Estimated by a model fitted to DFT

estimated HSE06 predicts that substitutional Zn on the Si site as a nearest neighbour of O at a site normally held by Si in 4H-SiC has a binding energy when E_F lies at mid-gap of 1.2 eV.
ML-HSE06 predicts that a complex of substitutional Fe on the B sublattice and Si substituting for B in BN (space group F-43m) has a complex binding energy, Fe_B(-1) + Si_B(0) → Fe_B–Si_B(-1) of 1.09 eV.
ML-predicted hybrid DFT (HSE06) gives substitutional Sn on the Si site paired with an interstitial vanadium atom in β-Si3N4 a binding energy of the complex (positive if bound) for Sn_Si^× + vanadium_i^• → (Sn_Si-vanadium_i)^• of 0.37 eV.
ML-estimated HSE06 gives the nearest-neighbour configuration of the O vacancy and Zn substituting for La in rhombohedral LaAlO3 (space group R-3c) a complex binding energy, Zn_La(-2) + v_O(0) → Zn_La–v_O(-2) of 0.64 eV.
ML-HSE06 gives a nearest-neighbor pair of a Zn_i interstitial and a Fe_i interstitial in wurtzite ZnO (space group P63mc) a complex binding energy, Fe_i(+1) + Zn_i(+2) → Fe_i–Zn_i(+3) of -0.73 eV.
estimated HSE06 predicts that tin replacing a germanium atom beside gallium substituting for germanium in zinc-blende SiGe (an ordered alloy) has a binding energy (Fermi level at the conduction band's bottom) of 0 eV.
estimated HSE06 gives the Ag_Ga-Se_As pair in zinc-blende GaAs a fixed-charge binding energy (q = 0) of 0.68 eV.
estimated HSE06 predicts that the nearest-neighbour pair of the As-on-O substitution and an empty Zr lattice site in monoclinic ZrO2 has a binding energy (positive if they attract) (As_O(+1) + v_Zr(-4) → As_O–v_Zr(-3)) of 3.02 eV.
ML-HSE06 gives Sn substituting for In paired with a Te atom occupying an O site in bixbyite In2O3 a binding energy for Sn_In(+1) + Te_O(+6) → Sn_In–Te_O(+7) of -1.84 eV.
surrogate HSE06 predicts that Ge occupying one In site in the first coordination shell of the Ga monovacancy in CuAu-I ordered InGaAs2 (space group P-4m2) (an ordered alloy) has a binding energy (positive if they attract) (Ge_In(+1) + v_Ga(-1) → Ge_In–v_Ga(0)) of 0.38 eV.
ML-estimated HSE06 predicts that Sc at a site normally held by Hf directly beside a single Na interstitial in zircon-type HfSiO4 has a binding energy in the neutral charge state of 7.02 eV.
surrogate HSE06 gives Be at a Hf site paired with an O atom at an interstitial site in o-HfO2 (space group Pca21) a binding energy associated with Be_Hf(+1) + O_i(0) → Be_Hf–O_i(+1) of 2.06 eV.